Learned estimates of DFT results

formula & symmetry & system & method & E$_{surf}$ [J m-2] \\
\hline
RbTlRuO4 & C2/m & (100) surface & ML-DFT (r2SCAN) & 0.2 \\